All results below come from a machine-learned surrogate that estimates what the named method would give; none is a calculation or measurement. Some random noise has been added.

With estimated HSE06, the complex binding energy (> 0 is attractive) for neutral defects for an Al–Au defect pair (Al_{i}–Au_{B}) in zinc-blende BN is 4.8 eV.
Turning to the Ti–Hf complex (Ti_i–Hf_Y) in cubic Y2O3, the estimated HSE06 binding energy (neutral pair from neutral constituents, > 0 is attractive) amounts to 0.8 eV.
Within the estimated HSE06 approximation, the total binding energy (fully separated minus clustered, neutral charge states throughout) for a complex of one vacancy and two B and two Al on adjoining lattice sites in α-germanium takes the value about 1.02 eV.
For a layer of Au(111) on a substrate of NbC(110) with 5.0 atoms/nm² of O sandwiched between them (remark: this method has passed no lab check, and failed one on pairs that react), estimated r2SCAN+rVV10 gives the relaxed work of separation as 0.9 J/m².
Going by estimated r2SCAN+rVV10, the relaxed work of separation (impurity left on the energetically preferred surface) for Ir(111)/baddeleyite-structured HfO₂(111) with O at an areal density of 12.3 nm^-2 between film and substrate (remark: this method failed a lab check: a work of adhesion's change between two substrates) should be 0.5 J/m².
Applied to the H-Mo pair (H_{i}–Mo_{i}) in cubic Y2O3, estimated HSE06 gives the binding energy Eb (positive means attraction) for neutral defects as 2.2 eV.
